Predictions of a model fitted to DFT for possibly hypothetical materials

Calculations on Zr2Mn3Co10Ni2 (space group Pmmn) with ML-r2SCAN yield a states at Fermi level of 0.66 per eV per atom.